Formula, Symmetry, Functional, Bulk modulus −V(∂P/∂V) [GPa]
Zn6RhCa2, P-3m1, ML-r²SCAN, 70
Zn31CuO32, Pm-3m, ML-r²SCAN, 185
Ba4AsBr3, Pa-3, ML-r²SCAN+rVV10, 30
Fe4SmP12, Im-3, ML-r²SCAN, 168
Ba4SiP4, P-1, ML-r²SCAN, 41
AlFe3Si2, P4/mmm, ML-r²SCAN, 252
Pt17Ag2Cu17Sc2, Cmmm, ML-r²SCAN, 199
MnSrN3, Cmcm, ML-r²SCAN, 85
Ca2Ni3RhGa4, P-4m2, ML-r²SCAN, 101
Ni2TmSb2, I4/mmm, ML-r²SCAN, 107
Ga3Ni4Sr2Ge, P-4m2, ML-r²SCAN, 83
Li4Ca3Ni3BiSbO16, P4332, ML-r²SCAN+U, 111
CoAl6MnLa4, R3, ML-r²SCAN, 63
LuTi7Ni29P15, P42/mnm, ML-r²SCAN, 207
Sn2Y3Ge2, Pbcm, ML-r²SCAN, 72
Sn2Ni4Sm, I4/mcm, ML-r²SCAN, 133
C11H13LiIO6, P2_1, ML-r²SCAN+rVV10, 13
CoMoP, Pnma, ML-r²SCAN, 270
Pt2ErSi2, P4_132, ML-r²SCAN, 166
C24H28IrN8PrS4, I-4, ML-r²SCAN+rVV10, 16
Sc22RbC17, P-1, ML-r²SCAN, 96
Ca2Zn3GeIr4, P-42m, ML-r²SCAN, 133
ordered Ta0.5Nb0.5Ga2, F-43m, ML-r²SCAN, 157
Ga2Zn4YSr, Pc, ML-r²SCAN, 63
CuNdP2O8, P2_1/m, ML-r²SCAN, 52
In3La6O2, I4/mmm, ML-r²SCAN, 54
C24H28LiN8PrS4, I-4, ML-r²SCAN+rVV10, 14
NaSb2O6, Fd-3m, ML-r²SCAN, 115
SnIn2Ag2S6, Cc, ML-r²SCAN, 32
In3Mg4Bi2, C2/m, ML-r²SCAN, 41
Hg2CuBS4, I-4, ML-r²SCAN, 80
TiZr4Co3, Pmm2, ML-r²SCAN, 117